Machine-learning estimates, not calculations

[ML-predicted HSE06] wurtzite GaN, single O atom replacing N with a single Ba atom replacing Ga as its nearest neighbour: complex binding energy, Ba_Ga(+1) + O_N(+1) → Ba_Ga–O_N(+2) = 0.45 eV
[ML-predicted HSE06] zincite (ZnO), I on O's site next to N on O's site: charge-neutral pair binding energy = 1.72 eV
[ML-HSE06] 4H-SiC, Mo on Si's site next to Si on C's site (remark: shallow levels aren't counted): transition level for +3/+2 relative to the VBM = 0.15 eV
[ML-estimated HSE06] baddeleyite (ZrO2), complex of phosphorus substituting for oxygen and an O_i interstitial (remark: shallow levels aren't counted): thermodynamic charge transition level (+1/-1) from the valence band = 3.45 eV
[estimated HSE06] β-Ga2O3, nearest-neighbour configuration of one C atom in an interstitial position and the Cu_i defect: fixed-charge binding energy for C_i(+2) + Cu_i(+1) → C_i–Cu_i(+3) = -0.34 eV
[ML-estimated HSE06] h-BN in P63/mmc, Cl on N's site next to Na on B's site: charge-neutral pair binding energy = 7.44 eV
[ML-predicted HSE06] germanium, complex of Sb substituting for Ge and a Li atom at an interstitial site: defect-pair binding energy for Sb_Ge(+1) + Li_i(+1) + 2 e⁻ → Sb_Ge–Li_i(0) = -0.08 eV
[ML-predicted HSE06] rutile SnO2, Ca on Sn's site next to Si on Sn's site: binding energy (positive if they attract) (Ca_Sn(-2) + Si_Sn(0) → Ca_Sn–Si_Sn(-2)) = 0.41 eV
[estimated HSE06] WS2 in P63/mmc, Mo migration by the interstitial mechanism, bulk 2H, charge +3: rate-limiting migration barrier = 1.43 eV
[ML-estimated HSE06] silicon, Mn at an interstitial site as a nearest neighbour of the Ge_Si substitutional defect: energy gain upon Ge_Si(0) + Mn_i(+1) → Ge_Si–Mn_i(+1) = 0.05 eV
[surrogate HSE06] monoclinic HfO2, complex of K at a Hf site and a Mg_Hf substitution: binding energy (positive if they attract) (Fermi level at the host's own trapped hole's level) = 1.05 eV
[ML-HSE06] α-quartz SiO2, Sn on Si's site next to a vacancy of Si (remark: shallow levels aren't counted): (0/-1) level measured from the valence band maximum = 3.19 eV
[surrogate HSE06] bulk 2H-MoS2, nearest-neighbour configuration of the Hf_Mo substitutional defect and the P_S substitutional defect: charge-neutral pair binding energy = 0.4 eV
[surrogate HSE06] HfSiO4 in I41/amd, nearest-neighbour configuration of substitutional Zr on the Si site and the C_Si substitutional defect: association energy for C_Si(0) + Zr_Si(0) → C_Si–Zr_Si(0) = 0.48 eV
[surrogate HSE06] In2O3 in Ia-3, Fe migration by the vacancy mechanism, bixbyite, on In's site, paired with a vacancy of In, charge -2: rate-limiting migration barrier = 2.12 eV
[ML-predicted HSE06] HfZrO4 in Pc, In substituting for Zr paired with W at a Hf site, an ordered alloy: stabilization energy of the pair in In_Zr(-1) + W_Hf(-1) → In_Zr–W_Hf(-2) = -0.06 eV
[estimated HSE06] Al2O3 in R-3c, Mn migration by the vacancy mechanism, corundum, on Al's site, paired with a vacancy of Al, charge -1: long-range migration barrier = 2.77 eV
[surrogate r2SCAN] TiC in Fm-3m, As_C + V_C complex, rock-salt: migration energy = 4.5 eV
[surrogate r2SCAN] orthorhombic Si2N2O, C atom at an interstitial site in the 0 charge state: migration barrier = 1.23 eV
[surrogate r2SCAN] ZnTe, diffusing Hf interstitials carrying total charge +2, zinc-blende: diffusion barrier = 1.52 eV
[ML-estimated HSE06] diamond, nearest-neighbour pair of an extra Fe atom between lattice sites and Ga on the C sublattice: binding energy at E_F = the conduction band's bottom = 0.23 eV
[surrogate HSE06] wurtzite AlN in P63mc, S_N substitutional defect and one Y atom in place of a host Al atom side by side: binding energy (Fermi level at the valence band's top) = -0.2 eV
[ML-estimated HSE06] litharge-type SnO, N on interstitial sites [+1]: rate-limiting migration barrier = 1.48 eV
[ML-estimated HSE06] zinc-blende GaP in F-43m, Mo_Ga-Be_i pair: pair binding energy at total charge -1 = 0.82 eV
[ML-predicted HSE06] rock-salt MgO, As_O-N_O complex (remark: shallow levels aren't counted): +3/+2 thermodynamic level (from VBM) = 1.07 eV
[ML-estimated HSE06] crystalline InGaZnO4, with Ga and Zn ordered in rows, Fe on Ga's site next to P on Ga's site: binding energy (positive if they attract) (between neutral defects) = 1.04 eV
[ML-HSE06] rhombohedral LaAlO3 in R-3c, Ba atom occupying an Al site next to Si replacing a La atom: fixed-charge binding energy (q = +3) = 1.35 eV
[estimated r2SCAN] WSe2 in P63/mmc, Cu atom at an interstitial site in the +1 charge state, bulk 2H: diffusion barrier = 0.54 eV
[surrogate HSE06] zircon-type ZrSiO4, Ga on O's site next to a vacancy of Zr (remark: shallow levels aren't counted): transition level for -1/-2 relative to the VBM = 3.67 eV
[ML-r2SCAN] YOF, interstitially diffusing Lu in the +3 charge state, rhombohedral: energy barrier for diffusion (excluding formation) = 2.33 eV